Machine-learning estimates, not calculations

- Al(001) on NiSi(210) (MnP structure): ML-predicted r²SCAN+rVV10 (remark: this method has passed no lab check, and failed one on pairs that react) work of separation 2.63 J/m²
- Pnma Cs2S(100) on Fm-3m PbTe(100): ML-predicted r²SCAN+rVV10 work of separation 0.29 J/m²
- YPt2(100) [Fd-3m] grown on SrGa4(112) [I4/mmm]: ML-predicted r²SCAN+rVV10 work of separation 2.33 J/m²
- Pm-3m YAg(111) on Fm-3m Mg2Ge(110): ML-predicted r²SCAN+rVV10 (remark: this method failed a lab check: work of separation) work of separation 1.89 J/m²
- Gd2BiO2(103) [I4/mmm] grown on InS(010) [Pnnm]: ML-predicted r²SCAN+rVV10 (remark: this method failed a lab check: work of separation) work of separation 1.24 J/m²
- P-3m1 Ag2F(10-10) on P63/mmc YCuO2(11-20): ML-predicted r²SCAN+rVV10 (remark: this method failed a lab check: work of separation) work of separation 1.58 J/m²
- Fm-3m Fe3Si(111) on Fm-3m ScSb(100): ML-predicted r²SCAN+rVV10 work of separation 2.08 J/m²
- Ti3Se4(10-10) [P63/m] grown on Cu6Sn5(100) [C2/c]: ML-predicted r²SCAN+rVV10 work of separation 1.3 J/m²
- CuAlSe2(101) [I-42d] grown on YOF(01-12) [R-3m]: ML-predicted r²SCAN+rVV10 work of separation 0.85 J/m²
- Mg3NF3(100) [Pm-3m] grown on Cs2HgO2(001) [I4/mmm]: ML-predicted r²SCAN+rVV10 work of separation 1.47 J/m²
- ZrPtGe(001) [Pnma] grown on Cu2GeSe3(010) [Cc]: ML-predicted r²SCAN+rVV10 (remark: this method failed a lab check: work of separation) work of separation 1.65 J/m²
- KGa3(112) [I-4m2] grown on Cu2ZnGeTe4(001) [I-4]: ML-predicted r²SCAN+rVV10 work of separation 1.2 J/m²
- TiN(100) [Fm-3m] grown on MgSe2(100) [Pa-3]: ML-predicted r²SCAN+rVV10 (remark: this method failed a lab check: work of separation) work of separation 0.78 J/m²
- TiSi2(111) [Fddd] grown on AgAlTe2(110) [I-42d]: ML-predicted r²SCAN+rVV10 (remark: this method failed a lab check: work of separation) work of separation 0.69 J/m²
- Sn(110) [I41/amd] grown on ZnSb(010) [Pbca]: ML-predicted r²SCAN+rVV10 (remark: this method failed a lab check: work of separation) work of separation 0.85 J/m²
- ScSe(100) [Fm-3m] grown on ZrN(100) [Fm-3m]: ML-predicted r²SCAN+rVV10 work of separation 0.88 J/m²
- Zr(0001) [P63/mmc] grown on LaPb3(111) [Pm-3m]: ML-predicted r²SCAN+rVV10 work of separation 2.31 J/m²
- LaMg3(110) [Fm-3m] grown on KBr(110) [Fm-3m]: ML-predicted r²SCAN+rVV10 (remark: this method failed a lab check: work of separation) work of separation 0.36 J/m²
- V(110) on ZnF2(100) (rutile structure): ML-predicted r²SCAN+rVV10 (remark: this method has passed no lab check, and failed one on pairs that react) work of separation 2.57 J/m²
- Rb2TeCl6(110) [Fm-3m] grown on InGaAs2(100) [P-4m2] [zincblende (110)]: ML-predicted r²SCAN+rVV10 work of separation 0.31 J/m²
- PbS(111) [Fm-3m] grown on SrIn2P2(0001) [P63/mmc]: ML-predicted r²SCAN+rVV10 work of separation 0.77 J/m²
- Cu3Au(111) deposited on TiB(210) (FeB type): ML-predicted r²SCAN+rVV10 (remark: this method has passed no lab check, and failed one on pairs that react) work of separation 3.49 J/m²
- HfN(100) [Fm-3m] grown on As(0001) [R-3m]: ML-predicted r²SCAN+rVV10 work of separation 1.31 J/m²
- Na(100) [Im-3m] grown on YZn(111) [Pm-3m]: ML-predicted r²SCAN+rVV10 work of separation 1.11 J/m²
- Ibam Ba2ZnAs2(110) on Cmc21 Rb2Se3(110): ML-predicted r²SCAN+rVV10 work of separation 0.58 J/m²
- Cu3Ge(001) [Pmmn] grown on ZnO(11-20) [P63mc]: ML-predicted r²SCAN+rVV10 (remark: this method failed a lab check: work of separation) work of separation 1.17 J/m²
- MnIr(101) [P4/mmm] grown on PtF4(010) [Fdd2]: ML-predicted r²SCAN+rVV10 (remark: this method failed a lab check: work of separation) work of separation 3.79 J/m²
- Pm-3m ScAl3(110) on P63/mmc Ru(0001): ML-predicted r²SCAN+rVV10 work of separation 3.85 J/m²
- Pm-3n Mo3Ge(110) on I-42d AgInSe2(110): ML-predicted r²SCAN+rVV10 (remark: this method failed a lab check: work of separation) work of separation 2.56 J/m²
- Sn(110) [I41/amd] grown on ZnTe(110) [F-43m]: ML-predicted r²SCAN+rVV10 (remark: this method failed a lab check: work of separation) work of separation 0.62 J/m²
- LaGa2(0001) [P6/mmm] grown on TiC(100) [Fm-3m]: ML-predicted r²SCAN+rVV10 work of separation 2.19 J/m²
- Cr(100) [Im-3m] grown on CdTe(110) [F-43m]: ML-predicted r²SCAN+rVV10 (remark: this method failed a lab check: work of separation) work of separation 1.23 J/m²